ML estimates for materials that may not exist:

| Formula | Space group | Functional | Modulus of rigidity [GPa] |
|---|---|---|---|
| Ca6AgIn5 | P2/m | ML-r²SCAN | 20.6 |
| YScPt2P4 | Amm2 | ML-r²SCAN | 47.2 |
| V36Au12C25 | P31m | ML-r²SCAN | 105 |
| ScCu2Ga10 | P21/m | ML-r²SCAN | 28.4 |
| V5CrAs2 | P-4m2 | ML-r²SCAN | 123 |
| KMg7Sb3Te3 | R3 | ML-r2SCAN+rVV10 | 16.6 |
| Mg3Se2S | P63/mmc | ML-r²SCAN | 44.7 |
| Bi8Se3 | R-3m | ML-r2SCAN+rVV10 | 19.1 |
| type-I clathrate Ba4Cu3Ge20 | - | ML-r²SCAN | 35.5 |
| SrMg2Si2 | C2/m | ML-r²SCAN | 41.1 |
| MgPt3O7 | R-3 | ML-r²SCAN | 42.2 |
| Zr2Sc3TiSi8W4 | P2/m | ML-r²SCAN | 115 |